A fitted model's guesses for materials that may not exist (not first-principles results).

Within ML-r2SCAN meta-GGA, AgAl₂Ti (space group P2₁/m) is found to have a R(450 nm) of 49.1 %.
Th2Al3AuZn4 (space group P-4m2) was studied in ML-r2SCAN meta-GGA, where its R(450 nm) equals 56.7 %.